# A fitted model's guesses

According to ML-r2SCAN, the (110) surface of GaGe2As (P42mc) has an ionization potential of 4.8 eV.
At the ML-r2SCAN level, LiAlO2 (R-3m, rhombohedral) shows a static dielectric constant of 11.
According to ML-r2SCAN+rVV10, cubic Laves phase ZrW2 (111) on hexagonal NdGa2 (0001) (remark: this method failed a lab check) has a work of separation of 4.7 J/m².
At the ML-r2SCAN+rVV10 level, melt-quenched amorphous CaO–SiO2 (52 mol% CaO, 48 mol% SiO2) (remark: a learned potential made the glass) shows a Young's modulus of 72 GPa.